Within ML-HSE06, SiAsSe3 (space group R-3) is found to have a predicted bandgap of 1.8 eV.
Within ML-HSE06, tetragonal CdSb2O6 (space group P4_2/mnm) is found to have a predicted bandgap of 2.2 eV.
Within ML-HSE06, monoclinic Lu6Te2Se3S4 (space group Pc) is found to have a predicted bandgap of 1.8 eV.
Within ML-HSE06, monoclinic AuAlF6 (space group C2/m) is found to have a predicted bandgap of 3.9 eV.
Within ML-HSE06, SrGe2Te3 (space group Immm) is found to have a predicted bandgap of 1.1 eV.
TiZn6Si2Se7S4 (space group P212121) was studied in ML-HSE06, where its predicted bandgap equals 2.0 eV.
Within ML-HSE06, Bi17H20BrN (space group P21) is found to have a predicted bandgap of 0.0 eV.
trigonal Cu2SbAs (space group P3m1) was studied in ML-HSE06, where its predicted bandgap equals 0.0 eV.
Within ML-HSE06, orthorhombic Rb3Y2GeB3O11 (space group Pna2_1) is found to have a predicted bandgap of 5.8 eV.
Within ML-HSE06, AlI3Cl4 (space group Pmn21) is found to have a predicted bandgap of 2.3 eV.
SrCu5P2 (space group R-3m) was studied in ML-HSE06, where its predicted bandgap equals 0.0 eV.
trigonal ZrCu2Rh2Se2S4 (space group P3c1) was studied in ML-HSE06, where its predicted bandgap equals 0.8 eV.
triclinic Zn2LaGaSe5 (space group P-1) was studied in ML-HSE06, where its predicted bandgap equals 2.2 eV.
rhombohedral NaPb2InCl6 (space group R3) was studied in ML-HSE06, where its predicted bandgap equals 3.6 eV.
Within ML-HSE06, monoclinic BiZnCrO5 (space group P2_1/c) is found to have a predicted bandgap of 2.0 eV.
orthorhombic Ba2NaAgSbO6 (space group Cmc2_1) was studied in ML-HSE06, where its predicted bandgap equals 1.7 eV.